# A fitted model's guesses

Compound, Space group, Theory, Bulk modulus K [GPa]
GeKLi3O4, "P4mm, tetragonal", ML-r2SCAN+rVV10, 72
Li2Si5Sr3, "P4/mbm, tetragonal", ML-r²SCAN, 47.3
Ba4Be3Bi4HfK4O24, "I4mm, tetragonal", ML-r²SCAN, 91
EuNaO4Ti, "Pbcm, orthorhombic", ML-r²SCAN, 113
GeMn3W2, "P63/mmc, hexagonal", ML-r²SCAN, 200
La2Pt4Si3Bi, P-4m2, ML-r²SCAN, 132
Al2Hf, "P63/mmc, hexagonal", ML-r2SCAN+rVV10, 130
Ba2GeSbSe5, "Cccm, orthorhombic", ML-r2SCAN+rVV10, 40.1
Sc4Ru3Ca, Pmmm, ML-r²SCAN, 85
BiRhF6, Fm-3m, ML-r²SCAN, 87
Cd3OTi3, "Fd-3m, cubic", ML-r²SCAN, 111
AuCoLu2Se, "P4/mmm, tetragonal", ML-r²SCAN, 93
In3Mn3O12SbTi, "R3, rhombohedral", ML-r2SCAN+U, 169
GeIr4MgZn2, "P4/mmm, tetragonal", ML-r²SCAN, 224
SrPtCd, Pnma, ML-r2SCAN+rVV10, 71
NbTl2GaTe2O11, P1, ML-PBEsol, 104
C3Hf2Sc2, "C2/m, monoclinic", ML-r²SCAN, 152
Au3PdRb4, "Pmm2, orthorhombic", ML-r²SCAN, 19.6
Sc3ZnC2NHF, "R3m, rhombohedral", ML-r²SCAN, 125
AgBTe3O8, P-1, ML-r²SCAN, 38.2
B2Hf2Nb, "P4/mbm, tetragonal", ML-r²SCAN, 195
CrO12Rh6, "R-3, rhombohedral", ML-r²SCAN, 243
thallous iodate, "R3m, rhombohedral", ML-r²SCAN, 28.7
Zn3MoN3, Cmcm, ML-r²SCAN, 146